Neither calculated nor measured, every value below is a machine-learned model's estimate of what the named method would find. Some random noise has been added.

The binding energy (positive if they attract) (between neutral defects) that estimated HSE06 assigns to the complex formed by Mo replacing Al and the Cl interstitial in θ-aluminum oxide (C2/m) is about 3.1 eV.
Estimated HSE06 predicts the association energy (energy released on pairing) for neutral pair from neutral constituents for a vacancy of Zr next to Cr on Zr's site in HfZrO4 (Pc, an ordered alloy) to be about 2.0 eV.
Here the binding energy for neutral defects (isolated defects minus complex) for Fe at the Cu position complexed with the Ru interstitial in cuprite Cu2O is given by estimated HSE06 as 2.2 eV.
The estimated HSE06 value of the binding energy (positive if they attract) (between neutral defects) for the (Ag_Mg–N_i) defect complex in rock-salt MgO is 1.3 eV.
Modelling Be on Zn's site next to interstitial Ti in zinc-blende ZnSe (F-43m) with estimated HSE06, one finds that the E_bind for neutral defects (energy released on pairing) is 0.81 eV.
For the pairing energy (energy released on pairing) for neutral defects of C on Ti's site next to Y on Ti's site in rutile TiO2 (P42/mnm), estimated HSE06 yields 1.2 eV.
The association energy (neutral defects, energy released on pairing) that estimated HSE06 assigns to the (Co_i + Sn_Al) complex in aluminium nitride is about 0.4 eV.
The E_bind (neutral pair from neutral constituents, positive if bound) for a pair made of interstitial Ru and interstitial Pd in hexagonal La2O3 (No. 164), according to estimated HSE06, is about 0.79 eV.
The short answer is that the estimated HSE06 binding energy of the complex (neutral pair from neutral constituents, positive if bound) for the Ni-Ni pair (Ni_{i}–Ni_{Hf}) in monoclinic hafnium dioxide (P2_1/c) is 5.4 eV.
As for As_{Cu}–Mg_{Cu} in cuprite Cu₂O, the complex binding energy for neutral pair from neutral constituents (> 0 is attractive) with estimated HSE06 comes out at 1.4 eV.
